Machine-learning estimates, not calculations

Crystal & Symmetry & Case & Method & Remark & Result \\
\hline
α-quartz SiO2 & - & Zr at a Si site beside Y substituting for Si & ML-predicted HSE06 & shallow levels aren't counted & depth of the +1/0 level below the CBM 6.6 eV \\
wurtzite AlN & P63mc & P_Al-Y_Al pair & ML-estimated HSE06 & shallow levels aren't counted & E_C − ε(0/-2) 0.73 eV \\
hexagonal BN & - & Re_B-Si_B pair & ML-HSE06 & shallow levels aren't counted & depth of the -1/-2 level below the CBM 0.2 eV \\
tetragonal GeO2 & - & vacancy of Ge next to interstitial Li & ML-HSE06 & shallow levels aren't counted & charge transition level (-2/-3) below the conduction band minimum 2.23 eV \\
zinc-blende InP & - & C on P's site next to Ca on In's site & ML-HSE06 & shallow levels aren't counted & charge transition level (+2/+1) below the conduction band minimum 1.34 eV \\
2H-MoS2 & - & B atom occupying a Mo site paired with Cl replacing a S atom & surrogate HSE06 & shallow levels aren't counted & transition level below conduction band (-1/-2) 0.51 eV \\
β-Ga2O3 & C2/m & Li at a Ga site paired with a Na atom at an interstitial site & ML-estimated HSE06 & shallow levels aren't counted & energy of the +2/+1 transition below the conduction band bottom 3.57 eV \\
4H-SiC & - & In substituting for C paired with a missing C atom & estimated HSE06 & shallow levels aren't counted & charge transition level (0/-1) below the conduction band minimum 1.04 eV \\
crystalline InGaZnO4, with Ga and Zn ordered in rows & - & Be_In-Sn_In pair & estimated HSE06 & shallow levels aren't counted & ε(+2/+1) measured down from the conduction band edge 2.89 eV \\
bixbyite Y2O3 & - & Ca-on-Y substitution and one Ni atom in an interstitial position side by side & ML-estimated HSE06 & shallow levels aren't counted & energy of the 0/-1 transition below the conduction band bottom 2.16 eV \\
HfO2 & Pca21 & substitutional silicon on the hafnium sublattice beside scandium substituting for hafnium & ML-HSE06 & shallow levels aren't counted & 0/-1 thermodynamic level below the CBM 4.95 eV \\
bixbyite In2O3 & Ia-3 & Cl_O-Zn_In pair & surrogate HSE06 & shallow levels aren't counted & CBM-referenced depth of ε(+2/+1) 2.44 eV \\
β-Si3N4 & - & K on the Si sublattice and substitutional B on the Si site side by side & estimated HSE06 & shallow levels aren't counted & energy of the -1/-2 transition below the conduction band bottom 3.85 eV \\
bulk 2H-WSe2 & - & nearest-neighbor pair of a P_Se substitution and substitutional beryllium on the tungsten sublattice & ML-estimated HSE06 & shallow levels aren't counted & distance of the +1/0 level below the conduction band 1.42 eV \\
2H-WS2 & P63/mmc & carbon replacing a sulfur atom paired with substitutional lanthanum on the tungsten sublattice & ML-HSE06 & shallow levels aren't counted & transition level below conduction band (0/-1) 0.92 eV \\
hexagonal GaN & - & P on the Ga site paired with a vacancy on the N site & ML-estimated HSE06 & shallow levels aren't counted & E_C − ε(+2/+1) 1.53 eV \\
cubic GaAs & - & Mo substituting for Ga and one Ga atom in place of a host As atom on neighbouring sites & estimated HSE06 & shallow levels aren't counted & 0/-1 thermodynamic level below the CBM 0.54 eV \\
alpha-SnO & P4/nmm & first-neighbour pair formed by the K_Sn substitutional defect and one I atom in place of a host O atom & estimated HSE06 & shallow levels aren't counted & transition level below conduction band (+1/0) 0.41 eV \\
m-ZrO2 & - & B substituting for Zr and W at a site normally held by Zr side by side & ML-HSE06 & shallow levels aren't counted & distance of the 0/-1 level below the conduction band 1.37 eV \\
cubic ZnS & - & Ti occupying one Zn site next to substitutional Cl on the S site & estimated HSE06 & shallow levels aren't counted & charge transition level (+1/0) below the conduction band minimum 0.57 eV \\
alpha-Al2O3 & R-3c & nearest-neighbour pair of one Cu atom in an interstitial position and an extra H atom between lattice sites & ML-predicted HSE06 & shallow levels aren't counted & 0/-2 thermodynamic level below the CBM 0.4 eV \\
zincite (ZnO) & - & Ca on Zn's site next to N on O's site & estimated HSE06 & shallow levels aren't counted & 0/-1 thermodynamic level below the CBM 0.77 eV \\